Machine-learning estimates, not calculations

[estimated r²SCAN+rVV10] cubic Cu3TaS4(110)/tetragonal AlInP2(001) [zincblende (100)] stack: work of separation W_sep = 0.9 J/m²
[estimated r²SCAN+rVV10] cubic HfIr3(100)/tetragonal KGa3(112) stack (remark: this method failed a lab check: work of separation): work of separation W_sep = 3.7 J/m²
[estimated r²SCAN+rVV10] cubic PdAs2(111)/hexagonal MoS2(0001) stack (remark: this method failed a lab check: work of separation): work of separation W_sep = 0.8 J/m²
[estimated r²SCAN+rVV10] orthorhombic Ba2ZnBi2(110)/InSe(0001) (P6_3/mmc) stack: work of separation W_sep = 0.4 J/m²
[estimated r²SCAN+rVV10] trigonal La2O2S(0001)/trigonal Ge2Sb2Te5(0001) stack: work of separation W_sep = 0.4 J/m²
[estimated r²SCAN+rVV10] tetragonal MnPt(001)/orthorhombic FeP2(010) stack (remark: this method failed a lab check: work of separation): work of separation W_sep = 2.9 J/m²
[estimated r²SCAN+rVV10] Fd-3m ZnAl2O4(110) on Pnma YScO3(100): work of separation W_sep = 3 J/m²
[estimated r²SCAN+rVV10] cubic LaPb3(100)/rhombohedral CaMgC2O6(10-14) stack (remark: this method failed a lab check: work of separation): work of separation W_sep = 0.7 J/m²